Ba4CuAg3 (Pmm2) was studied in ML-r²SCAN, where its ε_2 at 1 eV excluding the intraband (Drude) term equals 23.8.